Machine-learning estimates, not calculations

{"compound": "pentaniobium trisilicide (100) [I4/mcm]/zirconium(101̄0) [P6₃/mmc] interface", "method": "estimated r²SCAN+rVV10", "work per unit area to separate the interface into two free surfaces [J/m2]": 3.93}
{"compound": "I4/mcm Zr2Si(001) on I4/mmm Ca4Bi2O(001)", "method": "estimated r²SCAN+rVV10", "remark": "this method failed a lab check: work of separation", "work per unit area to separate the interface into two free surfaces [J/m2]": 1.51}
{"compound": "R-3 CrI3(0001) on P63/mmc CaIn2P2(0001)", "method": "estimated r²SCAN+rVV10", "work per unit area to separate the interface into two free surfaces [J/m2]": 0.47}
{"compound": "yttrium(0001)/Mg-terminated cubic perovskite-structured potassium magnesium fluoride (001)", "method": "estimated r²SCAN+rVV10", "remark": "this method failed a lab check: a work of adhesion's change between two substrates", "reversible work per unit area to separate the interface into two free surfaces [J/m2]": 0.64}
{"compound": "Ti₆Ge₅(010) [Ibam]/barium metaniobate (010) [C222₁] interface", "method": "estimated r²SCAN+rVV10", "remark": "this method failed a lab check: work of separation", "work per unit area to separate the interface into two free surfaces [J/m2]": 1.19}
{"compound": "CoPt(001) [P4/mmm]/zirconia(101) [P4₂/nmc] interface", "method": "estimated r²SCAN+rVV10", "remark": "this method failed a lab check: work of separation", "work per unit area to separate the interface into two free surfaces [J/m2]": 1.83}
{"compound": "barium(110)/rock salt-structured calcium oxide (001)", "method": "estimated r²SCAN+rVV10", "remark": "this method failed a lab check: a work of adhesion's change between two substrates", "reversible work per unit area to separate the interface into two free surfaces [J/m2]": 0.42}
{"compound": "beryllium telluride (110) [F4̄3m]/magnesium silicon arsenide (101) [I4̄2d] interface", "method": "estimated r²SCAN+rVV10", "work per unit area to separate the interface into two free surfaces [J/m2]": 0.67}
{"compound": "germanium dioxide (101̄0) [P3₁21]/Zn₂PN₃(100) [Cmc2₁] interface", "method": "estimated r²SCAN+rVV10", "work per unit area to separate the interface into two free surfaces [J/m2]": 2.41}
{"compound": "vanadium(111) [Im3̄m]/Ti₆O(0001) [P3̄1c] interface", "method": "estimated r²SCAN+rVV10", "work per unit area to separate the interface into two free surfaces [J/m2]": 4.38}
{"compound": "dinickel silicide (001) [Pnma]/sodium telluride (111) [Fm3̄m] interface", "method": "estimated r²SCAN+rVV10", "remark": "this method failed a lab check: work of separation", "work per unit area to separate the interface into two free surfaces [J/m2]": 0.78}
{"compound": "platinum manganese (001) [P4/mmm]/PtTe(0001) [R3̄m] interface", "method": "estimated r²SCAN+rVV10", "work per unit area to separate the interface into two free surfaces [J/m2]": 1.91}
{"compound": "LuMg(100) [Pm3̄m]/iron(II,III) oxide (100) [Fd3̄m] interface", "method": "estimated r²SCAN+rVV10", "work per unit area to separate the interface into two free surfaces [J/m2]": 3.43}
{"compound": "P4/mbm Ta3B2(110) on Pnma Ca2Ge(100)", "method": "estimated r²SCAN+rVV10", "remark": "this method failed a lab check: work of separation", "work per unit area to separate the interface into two free surfaces [J/m2]": 2.26}
{"compound": "bismuth indate (100) [Pna2₁]/barium magnesium tungstate (110) [Fm3̄m] interface", "method": "estimated r²SCAN+rVV10", "work per unit area to separate the interface into two free surfaces [J/m2]": 1.4}
{"compound": "P42/mnm SnO2(100) on I4mm Pb2ZrTiO6(100) [perovskite (110)]", "method": "estimated r²SCAN+rVV10", "work per unit area to separate the interface into two free surfaces [J/m2]": 2.51}
{"compound": "gallium(111) [Cmce]/Ti₂InN(0001) [P6₃/mmc] interface", "method": "estimated r²SCAN+rVV10", "work per unit area to separate the interface into two free surfaces [J/m2]": 3.79}
{"compound": "gold(110) [Fm3̄m]/lanthanum(100) [Fm3̄m] interface", "method": "estimated r²SCAN+rVV10", "work per unit area to separate the interface into two free surfaces [J/m2]": 3.49}
{"compound": "iron(II,III) oxide (111) [Fd3̄m]/LaPd₃(111) [Pm3̄m] interface", "method": "estimated r²SCAN+rVV10", "work per unit area to separate the interface into two free surfaces [J/m2]": 2.95}
{"compound": "indium(001) [I4/mmm]/dicalcium silicate (100) [Pnma] interface", "method": "estimated r²SCAN+rVV10", "remark": "this method failed a lab check: work of separation", "work per unit area to separate the interface into two free surfaces [J/m2]": 0.75}
{"compound": "dicalcium germanide (100) [Pnma]/hafnium germanate (103) [I4₁/a] interface", "method": "estimated r²SCAN+rVV10", "work per unit area to separate the interface into two free surfaces [J/m2]": 2.26}
{"compound": "Cu₃Au(111)/Nb-terminated aluminium diboride-structured niobium diboride (0001)", "method": "estimated r²SCAN+rVV10", "remark": "this method has passed no lab check, and failed one on pairs that react", "reversible work per unit area to separate the interface into two free surfaces [J/m2]": 4.14}
{"compound": "calcium sulfide (100) [Fm3̄m]/aluminum carbide (0001) [R3̄m] interface", "method": "estimated r²SCAN+rVV10", "work per unit area to separate the interface into two free surfaces [J/m2]": 0.58}
{"compound": "lithium(100) [Im3̄m]/titanium monoxide (201) [C2/m] interface", "method": "estimated r²SCAN+rVV10", "work per unit area to separate the interface into two free surfaces [J/m2]": 1.64}
{"compound": "platinum digermanide (110) [Pnnm]/copper cadmium germanium selenide (001) [I4̄2m] interface", "method": "estimated r²SCAN+rVV10", "remark": "this method failed a lab check: work of separation", "work per unit area to separate the interface into two free surfaces [J/m2]": 0.65}
{"compound": "vanadium phosphide (101̄0) [P6₃/mmc]/gallium(II) sulfide (0001) [P6₃/mmc] interface", "method": "estimated r²SCAN+rVV10", "remark": "this method failed a lab check: work of separation", "work per unit area to separate the interface into two free surfaces [J/m2]": 0.24}
{"compound": "lithium(110) [Im3̄m]/Mg₂PN₃(100) [Cmc2₁] interface", "method": "estimated r²SCAN+rVV10", "remark": "this method failed a lab check: work of separation", "work per unit area to separate the interface into two free surfaces [J/m2]": 1.21}
{"compound": "TiAlN₂(110) [P4/mmm] [rock salt (100)]/LiPd(101̄0) [P6̄m2] interface", "method": "estimated r²SCAN+rVV10", "work per unit area to separate the interface into two free surfaces [J/m2]": 2.1}
{"compound": "ErMg(100) [Pm3̄m]/thulium oxysulfide (011̄1) [P3̄m1] interface", "method": "estimated r²SCAN+rVV10", "remark": "this method failed a lab check: work of separation", "work per unit area to separate the interface into two free surfaces [J/m2]": 2.39}
{"compound": "Pnma Cr3C(010) on Immm RbO(011)", "method": "estimated r²SCAN+rVV10", "remark": "this method failed a lab check: work of separation", "work per unit area to separate the interface into two free surfaces [J/m2]": 0.64}
{"compound": "molybdenum(111) [Im3̄m]/YNi₂(111) [Fd3̄m] interface", "method": "estimated r²SCAN+rVV10", "work per unit area to separate the interface into two free surfaces [J/m2]": 3.63}
{"compound": "RbLaSe₂(101̄4) [R3̄m]/barium fluoride (110) [Fm3̄m] interface", "method": "estimated r²SCAN+rVV10", "work per unit area to separate the interface into two free surfaces [J/m2]": 0.65}